According to ML-RPBE, a (001)-oriented Co2 Fe1 Ge3 surface (space group Pmma) has a H adsorption energy (RPBE) of -0.49 eV.
According to ML-r2SCAN, a (112)-oriented B1 C1 Fe2 Lu1 surface (space group Cmcm) has an E$_{ads}$(H) from r2SCAN of -0.89 eV.
According to ML-r2SCAN, a (112)-oriented Cl2 F4 Ge1 Rb2 surface (space group I4/mmm) has a ΔE_H$_2$O* (r2SCAN) of -0.78 eV.
According to ML-RPBE, the (111) surface of Zn2S (space group Pn-3m) has an E$_{ads}$ of CO (RPBE) of -0.09 eV.
At the ML model of the study of adsorption in HSE06 (starting from r2SCAN's structures) level, a (21-30)-oriented As1 La7 Pd4 Si2 surface (space group P3m1) shows a ΔE$_{ads}$(OH) at the HSE06 level of -2.20 eV.
At the ML-RPBE level, a (301)-oriented Co4 Nb5 surface (space group I4/mmm) shows an E$_{ads}$ of OH (RPBE) of -1.50 eV.
According to ML-RPBE, the (10-10) surface of PbInIO6 (space group P312) has an E$_{ads}$ of CO (RPBE) of -0.43 eV.
At the ML-RPBE level, the (101) surface of Na2VCl4 (space group Cmmm) shows an O adsorption energy (RPBE) of 0.41 eV.
According to ML-RPBE, the (10-17) surface of Ca3Ge2S2 (space group R-3m) has a H adsorption energy (RPBE) of 0.06 eV.
According to ML-RPBE, a (01-18)-oriented Co2 Dy2 Ga1 Ge1 Ni2 surface (space group R-3m) has an O adsorption energy (RPBE) of -1.66 eV.
According to an ML model of the study of adsorption in HSE06+D4 (starting from r2SCAN+rVV10's structures), a (001)-oriented Ag2 As4 Ga2 In1 surface (space group P-4m2) has an E$_{ads}$ of CO (HSE06+D4) of -0.38 eV.
According to ML-RPBE, a (100)-oriented Bi2 Fe1 surface (space group I4/mcm) has an E$_{ads}$ of OOH (RPBE) of 3.71 eV.